Q: What does ML-r2SCAN meta-GGA give for melt-quenched amorphous aluminum calcium silicon germanium oxide (Al$_{0.32}$Ca$_{0.25}$Si$_{0.22}$Ge$_{0.21}$O$_{1.59}$) (remark: a learned potential made the glass)?
A: The static relative permittivity is 8.